We used a machine-learned model to estimate what the named method would give for every value below; these are not calculations or measurements. Some random noise has been added.

Surrogate DFT-HSE06 complex binding energy (energy released on pairing) for neutral defects for the Be-La pair (Be_{Si}–La_{Ge}) in zinc blende GeSi (F-43m, cubic, an ordered alloy): 2.0 eV.
According to surrogate DFT-HSE06, the binding energy (positive if they attract) (between neutral defects) for interstitial Na adjacent to a Si-on-Se substitution in 2H-WSe2 equals about 1.02 eV.
Modelling Bi on the Ge sublattice at the interface between Sb (arsenic type) and Ge(001) (remark: an idealized interface) with surrogate DFT-r2SCAN, one finds that the dopant segregation energy (positive if the dopant prefers the semiconductor interior to every interface site) is -1.4 eV.
The surrogate DFT-HSE06 result for the binding energy of the complex (energy cost of separating the pair) for neutral defects of a complex of Cd substituting for Si and Mg substituting for Si (Cd$_\text{Si}$–Mg$_\text{Si}$) in zinc-blende SiGe (alloy in an ordered configuration) is about 0.8 eV.
For the relaxed film-substrate work of separation for Cu(001)/V₂C(111) with F at a coverage of 0.29 ML between film and substrate (remark: this method has passed no lab check, and failed one on pairs that react), the surrogate r²SCAN+rVV10 value is 1.5 J m-2.
At the surrogate DFT-HSE06 level, the pair binding energy for neutral pair from neutral constituents (> 0 is attractive) for a vacancy of W next to interstitial Li in 2H-WSe2 (P63/mmc) is about 2.03 eV.
The surrogate DFT-r2SCAN value of the solute segregation energy (energy with the dopant at its preferred interface site less that with it in the semiconductor) for Zn on the Ge sublattice at the junction of Ag and Ge(110) (remark: an idealized interface) is -0.4 eV.
With the surrogate DFT-HSE06 functional, the binding energy (neutral defects, energy cost of separating the pair) for a Na interstitial next to Hf replacing Be in bromellite (BeO) works out to -0.43 eV.
Entry for Ti-terminated TiB₂(0001) coated with Al₃Sc(111), with N at 1.9 atoms per nm² at the boundary (remark: this method has passed no lab check, and failed one on pairs that react): surrogate r²SCAN+rVV10 relaxed work of separation (cost per unit area of detaching the film, with the impurity on the more favourable face) = about 3.6 J m-2.
For a system consisting of an interface holding Mn at 0.87 monolayer coverage between Pt(111) and PdCoO₂(01-12) (remark: not checked against measurements), the surrogate DFT-r2SCAN film-substrate work of separation (including relaxation, with the impurity remaining on the surface where it is more stable) is about 2.70 J m-2.
At the surrogate DFT-r2SCAN level, the segregation energy (dopant energy at the best interface site minus that inside the semiconductor) for substitutional Al at the Cr₃Ga/Si(111) interface (remark: an idealized interface) is about -1.7 eV.
Result for a pair made of interstitial Pd and Br at the N position in β-Si3N4 (P63/m, hexagonal), surrogate DFT-HSE06 level, complex binding energy (energy released on pairing) for neutral pair from neutral constituents: 0.5 eV.
The neutral-pair binding energy that surrogate DFT-HSE06 assigns to Ge substituting for Te next to S on the Mo sublattice in MoTe₂ monolayer is 1.3 eV.
The pairing energy for neutral pair from neutral constituents (isolated defects minus complex) that surrogate DFT-HSE06 assigns to a carbon interstitial next to a zirconium interstitial in wurtzite beryllia (P63mc) is 5.3 eV.
